Machine-learning estimates, not calculations

According to ML-r2SCAN+rVV10, Ag(111) [Fm-3m] grown on Ta5Si3(110) [I4/mcm] has an ideal work of separation of 2.81 J m⁻².